Estimates, from a fitted model

For each compound: ML-estimated band gap energy [electron volts]; ML-estimated Debye θ [K]; ML-estimated Young's modulus [GPa]; ML-estimated bulk modulus K [GPa]
Mg0.2Ca0.8Sb2O6: 3.96 447 140 110
EuKH3: 2.02 279 39 21.2
H0.03Li1.97SnTeO6: 4.01 509 170 109
CsPbBr0.4Cl2.6: 2.84 144 23 19.3
Rb2Sn0.98Ga0.02I5.99: 1.30 101 13 10.8
Na4SnTe3S: 1.54 163 20 18.7
HfSe1.86Te0.14: 0.88 194 57 37.1
Na0.8Cs0.2BaAsS4: 2.85 203 28 23.4
Bi2Se2.82S0.18: 0.52 174 47 39.8
KB3P2Se10: 2.52 181 25 17.9
Ga0.4Cr0.6GeTe: 0.44 225 55 38.6
LiDy0.2Er0.8Se2: 2.75 245 69 46.0
KCl0.96F0.04: 8.37 232 24 18.5
NaSb4Ag11O16: 1.94 249 63 92
La4Ga0.03In0.97SbSe9: 1.49 219 63 51
Cs2Co0.9Cu0.1Br4: 2.95 119 15 12.3
PbCuTeF: 1.21 161 37 54
V3Sb(BaO4)3: 2.65 330 79 62
Li5.6Na1.4Cl3O2: 6.47 499 72 43.4
LiIn(BrO3)4 (No. 2): 4.86 244 37 24.3
Mg0.73Zn0.27O: 5.62 760 270 160
Sb0.26Bi0.74SeI: 1.35 130 28 23.0
TiNb0.2V0.8O3: 0.18 604 220 185
ZnIBr: 4.52 132 19 13.5